P-6m2 TaN(10-11) on P63/mmc Nb2AlC(0001); ML-r2SCAN+rVV10; contact potential difference Φ(TaN) − Φ(Nb$_{2}$AlC): -0.6 eV
Pm-3n W(110) on Fm-3m LaSb(100); ML-r2SCAN+rVV10; contact potential difference Φ(W) − Φ(LaSb): 0.7 eV